Neural-network predictions for possibly hypothetical materials (not first-principles results).

[an ML model of a dielectric-dependent hybrid with spin–orbit coupling] junction between CaTiO3 and NaSbO3 on a (001) NdScO3 substrate (remark: this method failed a lab check): VBO (CaTiO3 relative to NaSbO3) = 0.7 eV
[an ML model of a dielectric-dependent hybrid with spin–orbit coupling] PbZrO3/NaSbO3 on KTaO3(001) (remark: this method failed a lab check): VBO (PbZrO3 relative to NaSbO3) = 1.4 eV
[an ML model of a dielectric-dependent hybrid with spin–orbit coupling] junction between β-Al1.25In0.25Ga0.5O3 and β-Al0.75In0.5Ga0.75O3 on a (010) β-Al1.5In0.25Ga0.25O3 substrate (remark: this method failed a lab check): VBO (β-Al1.25In0.25Ga0.5O3 relative to β-Al0.75In0.5Ga0.75O3) = -0.2 eV
[an ML model of a dielectric-dependent hybrid with spin–orbit coupling] BiGaO3/AgSbO3 on LaAl0.25Sc0.75O3(001) (remark: this method failed a lab check): VBO (BiGaO3 relative to AgSbO3) = 0.1 eV
[an ML model of a dielectric-dependent hybrid with spin–orbit coupling] junction between KTaO3 and PbSn0.25Zr0.75O3 on a (001) PbSn0.5Ti0.5O3 substrate (remark: this method failed a lab check): VBO (KTaO3 relative to PbZr0.75Sn0.25O3) = -0.9 eV
[an ML model of a dielectric-dependent hybrid with spin–orbit coupling] junction between β-Al0.5In0.25Ga1.25O3 and β-Ga1.5Al0.5O3 on a (−201) β-AlIn0.5Ga0.5O3 substrate (remark: this method failed a lab check): VBO (β-Al0.5In0.25Ga1.25O3 relative to β-Al0.5Ga1.5O3) = 0.1 eV
[an ML model of a dielectric-dependent hybrid with spin–orbit coupling] junction between KSbO3 and LaScO3 on a (001) PbZr0.25Ti0.75O3 substrate (remark: this method failed a lab check): VBO (KSbO3 relative to LaScO3) = -0.5 eV
[an ML model of a dielectric-dependent hybrid with spin–orbit coupling] junction between CaTi0.75Hf0.25O3 and Na0.5K0.5TaO3 on a (001) CaZr0.75Ti0.25O3 substrate (remark: this method failed a lab check): VBO (CaHf0.25Ti0.75O3 relative to K0.5Na0.5TaO3) = 0.1 eV